Machine-learning estimates, not calculations

{"compound": "Pna21 BeSiN2(100) on Pmn21 Te2SO7(010)", "method": "ML-r²SCAN+rVV10", "work of separation [J/m²]": 0.9}
{"compound": "RhSi(100) (P213) on Mg2Ge(110) (Fm-3m)", "method": "ML-r²SCAN+rVV10", "remark": "this method failed a lab check: work of separation", "work of separation [J/m²]": 1.88}
{"compound": "Fd-3m Ti2C(110) on Fm-3m ScSb(100)", "method": "ML-r²SCAN+rVV10", "work of separation [J/m²]": 2.11}
{"compound": "C2/m NbAs2(001) on R-3c RhF3(01-12)", "method": "ML-r²SCAN+rVV10", "remark": "this method failed a lab check: work of separation", "work of separation [J/m²]": 3}
{"compound": "Ce(111) on top of TaN-terminated ε-Fe2N-type Ta2N(11−21)", "method": "ML-r²SCAN+rVV10", "remark": "this method has passed no lab check, and failed one on pairs that react", "work of separation [J/m²]": 3.11}
{"compound": "KLaS2(10-14) (R-3m) on NbBO4(110) (I41/amd)", "method": "ML-r²SCAN+rVV10", "work of separation [J/m²]": 0.48}
{"compound": "Li2Te(111) (Fm-3m) on Tm2O2S(0001) (P-3m1)", "method": "ML-r²SCAN+rVV10", "work of separation [J/m²]": 0.59}
{"compound": "KHoS2(0001) (R-3m) on Tl2PtCl6(111) (Fm-3m)", "method": "ML-r²SCAN+rVV10", "work of separation [J/m²]": 0.43}
{"compound": "P63/mmc Pm(0001) on P4/nmm LaOF(101)", "method": "ML-r²SCAN+rVV10", "remark": "this method failed a lab check: work of separation", "work of separation [J/m²]": 1.17}
{"compound": "Pm-3m ScAl3(100) on F-43m InAs(100)", "method": "ML-r²SCAN+rVV10", "remark": "this method failed a lab check: work of separation", "work of separation [J/m²]": 1.76}
{"compound": "Ti5Te4(100) (I4/m) on CoGe(100) (C2/m)", "method": "ML-r²SCAN+rVV10", "work of separation [J/m²]": 1.23}
{"compound": "NiAl(110) (Pm-3m) on Gd2BiO2(001) (I4/mmm)", "method": "ML-r²SCAN+rVV10", "work of separation [J/m²]": 2.18}